Formula, Space group, Theory, Mean interband ε2 from 800 to 2500 nm
MgSc2Zr3N6, "C2/m, #12", ML-r2SCAN, 3.3